These calculated values have been blurred a little, so none is exact.

With exchange and correlation described by approximate r²SCAN+rVV10, the unrelaxed work of separation for the Y (0001)–1L MoSSe (Se side down) interface is 1.99 J/m².
The unrelaxed work of separation obtained with approximate r²SCAN+rVV10 for monolayer α-In2Se3 (tetrahedral In down) on V(110) (remark: the sheet didn't stay whole) is about 5.69 J/m².
As for crystalline W3MoN4 deposited on HfO2, with 4.5 interfacial O atoms per nm² (remark: a learned potential made the glass), the unrelaxed work of separation with approximate r²SCAN comes out at 3.80 J/m².
The short answer is that the approximate r²SCAN unrelaxed work of separation for crystalline HfYN2 on amorphous HfO2 with 2 O/nm² between them (remark: a learned potential made the glass) is 3.7 J/m².
